ML-r2SCAN+rVV10 gives amorphous 49TeO2·44BaO·7WO3 (remark: a learned potential made the glass) a Young's modulus of 32 GPa. ML-r2SCAN+rVV10 predicts that Sn(100)/berlinite-structured GaPO4(01−12) (remark: this method failed a lab check) has a work of separation of 0.5 J/m². ML-DFT (r2SCAN) gives crystalline Y on top of a-ZrO2 (remark: a learned potential made the glass) a unrelaxed work of separation of 5.0 J/m². ML-r2SCAN+rVV10 predicts that tetragonal BiOCl(001) on a cubic Mg3NF3(100) substrate (remark: this method failed a lab check) has a work of separation of 0.4 J/m². ML-DFT (r2SCAN) predicts that a dilute Ca solute in fcc Au has a heat of solution from its element of -2.1 eV. ML-r2SCAN+rVV10 with HSE06 band edges predicts that Ti(0001) on LiTaO3(11−20) (lithium niobate structure) has an electron barrier of 0.9 eV. ML-hybrid DFT (HSE06) gives the (010) surface of KInF4 [Cmcm] (from the bulk band edges) an ionization energy of 8.4 eV. ML-r2SCAN+rVV10 predicts that monoclinic SrNbO2(SO4) [P2/m] has a formation energy of -2.5 eV per atom. ML-DFT (r2SCAN) gives orthorhombic BaSi2O5 [Cmce] a hole mass of 2.6 m_e. ML-hybrid DFT (HSE06) predicts that tetragonal sodium calcium indium sulfide NaCaInS4 [P4122] has a predicted band gap of 2.6 eV. ML-DFT (r2SCAN) gives hexagonal ErMg3Sn2 intermetallic [P6/mmm] a formation energy of -0.3 eV per atom. ML-HSE06+SOC gives In0.3125Al0.6875As0.3125P0.6875/GaAs on a (001) In0.96Ga0.04P substrate (remark: this method failed a lab check) a hole barrier from the first layer into the second of -0.6 eV. ML-r2SCAN+rVV10 gives amorphous Hf0.55Al0.28W0.17O0.812N0.812 (remark: a learned potential made the glass) a formation energy of -2.3 eV/atom. ML-r2SCAN+rVV10 predicts that the (0001) facet of hexagonal aluminum telluride AlTe [P63/mmc] has an ionization energy of 5.2 eV. ML-r2SCAN+rVV10 with HSE06 band edges gives I41/amd TaBO4(110) on Fm-3m PbSe(110) a valence offset (film less substrate) of -4.1 eV. ML-DFT (r2SCAN) predicts that tetragonal calcium zirconium gallium silicide Ca2Zr4Ga3Si [P-4m2] has a plasma frequency of 2.5 eV. ML-r2SCAN+rVV10 predicts that amorphous Ga9Ge10Fe81 (remark: a learned potential made the glass) has a density of 7.6 g/cm³. ML-r2SCAN+U predicts that monoclinic strontium yttrium ruthenium oxide Sr3YRuO6 [C2/c] (remark: without LO-TO splitting) has a highest zone-center phonon of 607 cm⁻¹. ML-hybrid DFT (HSE06) predicts that monoclinic Mn2TeS4 [C2/m] has a predicted band gap of 0.0 eV. ML-DFT (r2SCAN) predicts that tetragonal MgZr3In3Po4O13 [P4mm] has a bulk modulus of 84 GPa. ML-DFT (r2SCAN) gives S and O on each other's sites in monoclinic Rb3TeH3S2O12 [Pc] (charge: 0) an energy to exchange two nearby atoms of 3.6 eV. ML-HSE06+SOC predicts that GaAs/InxAl1−xP (x = 0.0625) on a (001) GaAs substrate (remark: this method failed a lab check) has an electron barrier from the first layer into the second of -0.3 eV. ML-DFT (r2SCAN) gives the (101) surface of Ta2Nb [I4/mmm] a work function of 3.9 eV. ML-DFT (r2SCAN) gives Ge and Y on each other's sites in Y4Ni3Ge3 [Fm-3m] (charge: 0) an energy to exchange two nearby atoms of 3.7 eV.